Predictions of a model fitted to DFT for materials that may not exist:

When Sc5Se2 (space group C2/c) is calculated with ML-DFT (r2SCAN), the modulus of rigidity (G) is 29.8 GPa. When amorphous Ti0.7Hf0.3O2 on monolayer WS2 is calculated with ML-r²SCAN with hybrid band edges (remark: a learned potential made the glass; this method failed a lab check), the conduction band offset (Ti0.7Hf0.3O2 relative to WS2) is 0.35 eV. When the (210) surface plane of ZrCdIn3O8 (space group Pna21) is calculated with ML-DFT (r2SCAN), the ionization potential (IP) is 6.34 eV. When Li2O (111) covered by AgMg (110) is calculated with ML-r²SCAN+rVV10 (remark: this method failed a lab check), the interfacial cleavage energy is 0.44 J/m^2.